# Predictions of a model fitted to DFT for real and hypothetical materials

ML-HSE06 run on InCrWO6 (space group P-31c) finished: predicted minimum direct band gap = 3.50 eV
ML-r2SCAN run on HoPbO4 (holmium lead oxide) (space group Cmmm) (remark: 4f levels left out) finished: predicted minimum direct band gap = 0.76 eV